# Output of a DFT surrogate for possibly hypothetical materials (not calculations)

According to ML-r2SCAN+rVV10, Rh(111)/LaScO3(100) (remark: this method failed a lab check) has an ideal work of separation (W_sep) of 1.64 J m⁻². At the ML-r2SCAN+rVV10 level, Ru(0001)/MgO(001) (remark: this method failed a lab check) shows an ideal work of separation (W_sep) of 0.88 J m⁻².